Surrogate-model predictions for materials that may not exist.

Calculations on Mg incorporated on the Al sublattice in GaAlP2 [P-4m2, no. 115] with ML-HSE06 hybrid DFT (remark: further charges may be stable) yield a transition level above valence band (0/-1) of 0.0 eV.